| formula | space group | functional | result |
|---|---|---|---|
| CuCl (110)/Au₂O₃ (010) stack | - | ML-r²SCAN+rVV10 | interface dipole barrier -1.20 eV |
| Mg₂RuO₄ | P4₁22, #91 | ML-r²SCAN | m_h* (∥ c) 6.8 m_e |